Estimates for ideal, clean interfaces

Task: estimate the surrogate r2SCAN+rVV10 result for a La$_2$Zr$_2$O$_7$ (110)/ThSe$_2$ (101) junction.
Answer: work per unit area to separate the interface into two free surfaces 0.61 J m⁻²

Q: What does surrogate r2SCAN+rVV10 give for a WSi$_2$ (110)/TiRe (110) junction?
A: The work per unit area to separate the interface into two free surfaces is 5.31 J m⁻².

Task: estimate the surrogate r2SCAN+rVV10 result for a Li (110)/BaCeO$_3$ (010) junction (remark: this method failed a lab check: work of separation).
Answer: work per unit area to separate the interface into two free surfaces 1.41 J m⁻²

Task: estimate the surrogate r2SCAN+rVV10 result for P21/c La2Si2O7(001) on Ibam SiSe2(110).
Answer: work per unit area to separate the interface into two free surfaces 0.31 J m⁻²

Q: What does surrogate r2SCAN+rVV10 give for a BeS (110)/Se (10-10) junction?
A: The work per unit area to separate the interface into two free surfaces is 0.27 J m⁻².

Task: estimate the surrogate r2SCAN+rVV10 result for a CaTi$_2$O$_4$ (001)/Cu$_2$ZnSiS$_4$ (110) junction (remark: this method failed a lab check: work of separation).
Answer: work per unit area to separate the interface into two free surfaces 0.98 J m⁻²

Task: estimate the surrogate r2SCAN+rVV10 result for Fddd TiSi2(001) on P63/mmc Ti2AlN(0001).
Answer: work per unit area to separate the interface into two free surfaces 4.46 J m⁻²

Task: estimate the surrogate r2SCAN+rVV10 result for a PtS (110)/CuGaO$_2$ (01-12) junction.
Answer: work per unit area to separate the interface into two free surfaces 0.75 J m⁻²

Task: estimate the surrogate r2SCAN+rVV10 result for a Cr$_5$B$_3$ (001)/TaAs (001) junction.
Answer: work per unit area to separate the interface into two free surfaces 5.65 J m⁻²

Q: What does surrogate r2SCAN+rVV10 give for a ThGe (100)/ZrTe (10-10) junction?
A: The work per unit area to separate the interface into two free surfaces is 0.84 J m⁻².

Q: What does surrogate r2SCAN+rVV10 give for an Y$_3$Ge$_4$ (001)/AlGaN$_2$ (100) [wurtzite (11-20)] junction (remark: this method failed a lab check: work of separation)?
A: The work per unit area to separate the interface into two free surfaces is 2 J m⁻².

Q: What does surrogate r2SCAN+rVV10 give for a hexagonal La (0001)/LaB$_6$ (111) junction?
A: The work per unit area to separate the interface into two free surfaces is 2.11 J m⁻².